Estimated by a model fitted to DFT

RbLuSe2(0001) on a Rb2SnCl6(111) substrate was studied in ML-estimated r2SCAN+rVV10, where its work of separation equals 0.2 J/m².
MoSe2(0001) on a KH(100) substrate was studied in ML-estimated r2SCAN+rVV10, where its work of separation equals 0.3 J/m².
Re(10-11) on a NiGe(001) substrate was studied in ML-estimated r2SCAN+rVV10, where its work of separation equals 3.8 J/m².
the Cd(0001)/Nb-terminated 211 MAX-type Nb2AlC(0001) interface was studied in ML-estimated r2SCAN+rVV10 (remark: this method has passed no lab check, and failed one on pairs that react), where its work of separation equals 3.3 J/m².
I-42d CuInTe2(001) on Fm-3m BaO(100) was studied in ML-estimated r2SCAN+rVV10, where its work of separation equals 0.5 J/m².
Within ML-estimated r2SCAN+rVV10, I4/mcm Ta2Si(112) on Pnma SrCaSn(001) (remark: this method failed a lab check: work of separation) is found to have a work of separation of 2.1 J/m².
Ti3B4(001) on a KCuO2(110) substrate was studied in ML-estimated r2SCAN+rVV10 (remark: this method failed a lab check: work of separation), where its work of separation equals 5.1 J/m².
Within ML-estimated r2SCAN+rVV10, TiSb2(101) on a Na2PtO2(011) substrate (remark: this method failed a lab check: work of separation) is found to have a work of separation of 0.9 J/m².
SrPd5(10-10) on a PdF4(010) substrate was studied in ML-estimated r2SCAN+rVV10 (remark: this method failed a lab check: work of separation), where its work of separation equals 4 J/m².
Within ML-estimated r2SCAN+rVV10, R-3 NaBiO3(0001) on F-43m CuBr(110) is found to have a work of separation of 0.2 J/m².
Within ML-estimated r2SCAN+rVV10, Re(10-10) on a MgAg(111) substrate is found to have a work of separation of 2.9 J/m².
P63mc ZnO(10-10) on Fdd2 PdF4(010) was studied in ML-estimated r2SCAN+rVV10, where its work of separation equals 1.3 J/m².
In4Se3(010) on an YCuS2(100) substrate was studied in ML-estimated r2SCAN+rVV10, where its work of separation equals 0.5 J/m².
I4/mmm NbGa3(001) on I4/mmm TiAl3(001) was studied in ML-estimated r2SCAN+rVV10, where its work of separation equals 4.2 J/m².
I4/mcm V5Si3(100) on P4/nmm BaHBr(001) was studied in ML-estimated r2SCAN+rVV10 (remark: this method failed a lab check: work of separation), where its work of separation equals 1 J/m².
Within ML-estimated r2SCAN+rVV10, Tc(10-10) on a Mg3NF3(100) substrate (remark: this method failed a lab check: work of separation) is found to have a work of separation of 2 J/m².